Machine-learning estimates, not calculations

compound	symmetry	case	method	result
h-BN	P63/mmc	nearest-neighbor pair of a Cr interstitial and Al substituting for B	surrogate HSE06	binding energy for Al_B(0) + Cr_i(0) → Al_B–Cr_i(0) 2.02 eV
molybdenite (MoS2)	P63/mmc	nearest-neighbor pair of a Ti_Mo substitution and Ga on the S site	estimated HSE06	binding energy (positive if they attract) (between neutral defects) 1.11 eV